ML-r2SCAN meta-GGA gives WTaC in Pca2$_{1}$ a B$_{0}$ of 315 GPa.

ML-r2SCAN meta-GGA gives V$_{2}$TaSi in Ama2 a B$_{0}$ of 208 GPa.

ML-r2SCAN meta-GGA predicts that YBiGaFeS$_{6}$ in C2/c has a B$_{0}$ of 40.4 GPa.

ML-r2SCAN meta-GGA gives Bi$_{11}$NiF$_{36}$ in C2 a B$_{0}$ of 50.8 GPa.